Neural-network predictions for real and hypothetical materials:

* AgScSnTe₃ (space group #62): ML-r²SCAN+rVV10 hole effective mass 0.50 m_0